Estimates for ideal, clean interfaces

According to ML-r2SCAN+rVV10, a film of AlGaAs$_{2}$(100) [P$\bar{4}$m2] [zincblende (110)] on LaGaO$_{3}$(100) [Pnma] has an ideal work of separation of 2 J m⁻².
According to ML-r2SCAN+rVV10, a film of YGe$_{3}$(010) [Cmcm] on Ru$_{5}$Si$_{3}$(110) [Pbam] has an ideal work of separation of 4.07 J m⁻².
According to ML-r2SCAN+rVV10, a film of MnGa(001) [P4/mmm] on SrHCl(001) [P4/nmm] (remark: this method failed a lab check: work of separation) has an ideal work of separation of 0.35 J m⁻².
At the ML-r2SCAN+rVV10 level, R-3m Ba2NF(01-12) on Fd-3m Si(111) shows an ideal work of separation of 0.96 J m⁻².
At the ML-r2SCAN+rVV10 level, a film of Ti$_{3}$AlC(100) [Pm$\bar{3}$m] on ZnGeAs$_{2}$(110) [I$\bar{4}$2d] (remark: this method failed a lab check: work of separation) shows an ideal work of separation of 2.22 J m⁻².
At the ML-r2SCAN+rVV10 level, Ru-terminated RuSi(111) with a TiAl(101) overlayer (remark: this method has passed no lab check, and failed one on pairs that react) shows an ideal work of separation of 4.04 J m⁻².
According to ML-r2SCAN+rVV10, a film of Co$_{2}$MnSn(111) [Fm$\bar{3}$m] on W(110) [Im$\bar{3}$m] has an ideal work of separation of 5.16 J m⁻².
According to ML-r2SCAN+rVV10, SrF$_{2}$(110) with a Li(110) overlayer (remark: this method failed a lab check: a work of adhesion's change between two substrates) has an ideal work of separation of 0.66 J m⁻².
According to ML-r2SCAN+rVV10, a film of BaTiO$_{3}$(11$\bar{2}$0) [R3m] on Pr$_{2}$O$_{3}$(110) [Ia$\bar{3}$] has an ideal work of separation of 1.76 J m⁻².
At the ML-r2SCAN+rVV10 level, P4/mmm TaRu(101) on Fm-3m Th(111) shows an ideal work of separation of 3.36 J m⁻².
According to ML-r2SCAN+rVV10, a film of ScAl$_{3}$(110) [Pm$\bar{3}$m] on Ba$_{2}$NF(01$\bar{1}$2) [R$\bar{3}$m] (remark: this method failed a lab check: work of separation) has an ideal work of separation of 0.51 J m⁻².
According to ML-r2SCAN+rVV10, PtSi(111) with a Rh(001) overlayer (remark: this method has passed no lab check, and failed one on pairs that react) has an ideal work of separation of 4.29 J m⁻².
At the ML-r2SCAN+rVV10 level, Ni$_{2}$B(101) with a Sr(111) overlayer (remark: this method has passed no lab check, and failed one on pairs that react) shows an ideal work of separation of 2.66 J m⁻².
According to ML-r2SCAN+rVV10, a film of AlAs(100) [F$\bar{4}$3m] on Si(111) [Fd$\bar{3}$m] has an ideal work of separation of 1.81 J m⁻².
At the ML-r2SCAN+rVV10 level, a film of MgSiAs$_{2}$(100) [I$\bar{4}$2d] on CaSnF$_{6}$(01$\bar{1}$2) [R$\bar{3}$] shows an ideal work of separation of 0.78 J m⁻².
According to ML-r2SCAN+rVV10, a film of YGe(111) [Cmcm] on LaCu$_{2}$(10$\bar{1}$1) [P6/mmm] has an ideal work of separation of 1.83 J m⁻².
At the ML-r2SCAN+rVV10 level, a film of Ti$_{3}$InN(100) [Pm$\bar{3}$m] on CrSi$_{2}$(10$\bar{1}$0) [P6$_{2}$22] (remark: this method failed a lab check: work of separation) shows an ideal work of separation of 3.94 J m⁻².
At the ML-r2SCAN+rVV10 level, a film of NbRh$_{3}$(110) [Pm$\bar{3}$m] on CuAlSe$_{2}$(110) [I$\bar{4}$2d] (remark: this method failed a lab check: work of separation) shows an ideal work of separation of 3.02 J m⁻².
At the ML-r2SCAN+rVV10 level, P42/mnm TiO2(100) on Fm-3m SrSe(100) shows an ideal work of separation of 0.7 J m⁻².
According to ML-r2SCAN+rVV10, a film of RbSmS$_{2}$(10$\bar{1}$4) [R$\bar{3}$m] on CuBSe$_{2}$(110) [I$\bar{4}$2d] has an ideal work of separation of 0.38 J m⁻².
At the ML-r2SCAN+rVV10 level, a film of PaN(100) [Fm$\bar{3}$m] on Cu(111) [Fm$\bar{3}$m] shows an ideal work of separation of 2.29 J m⁻².
At the ML-r2SCAN+rVV10 level, a film of MoSi$_{2}$(101) [I4/mmm] on LaAsTe(101) [Pnma] (remark: this method failed a lab check: work of separation) shows an ideal work of separation of 0.98 J m⁻².
At the ML-r2SCAN+rVV10 level, a film of HoHg(111) [Pm$\bar{3}$m] on CoPt(101) [P4/mmm] shows an ideal work of separation of 3.4 J m⁻².
According to ML-r2SCAN+rVV10, a film of CaF$_{2}$(111) [Fm$\bar{3}$m] on MgAl$_{2}$C$_{2}$(10$\bar{1}$1) [P$\bar{3}$m1] has an ideal work of separation of 0.84 J m⁻².
According to ML-r2SCAN+rVV10, P4/mcc TaTe4(100) on Im-3m Ta(100) has an ideal work of separation of 2.92 J m⁻².
According to ML-r2SCAN+rVV10, a film of Ti$_{3}$AlC(100) [Pm$\bar{3}$m] on YSb(100) [Fm$\bar{3}$m] has an ideal work of separation of 1.63 J m⁻².
At the ML-r2SCAN+rVV10 level, a film of Co(111) [Fm$\bar{3}$m] on K$_{2}$UO$_{4}$(001) [I4/mmm] (remark: this method failed a lab check: work of separation) shows an ideal work of separation of 0.42 J m⁻².
At the ML-r2SCAN+rVV10 level, I4/mcm Ta2B(211) on Fm-3m RbH(110) (remark: this method failed a lab check: work of separation) shows an ideal work of separation of 1.03 J m⁻².
According to ML-r2SCAN+rVV10, a film of PbS(100) [Fm$\bar{3}$m] on BaZrN$_{2}$(001) [P4/nmm] has an ideal work of separation of 0.96 J m⁻².
At the ML-r2SCAN+rVV10 level, Fd-3m YPt2(111) on P63/mmc Dy(0001) shows an ideal work of separation of 3.52 J m⁻².
According to ML-r2SCAN+rVV10, a film of B$_{13}$C$_{2}$(01$\bar{1}$2) [R$\bar{3}$m] on K$_{3}$As(10$\bar{1}$0) [P6$_{3}$/mmc] (remark: this method failed a lab check: work of separation) has an ideal work of separation of 0.93 J m⁻².
According to ML-r2SCAN+rVV10, Cmc21 Cs2S3(010) on R-3m NaErS2(10-14) has an ideal work of separation of 0.41 J m⁻².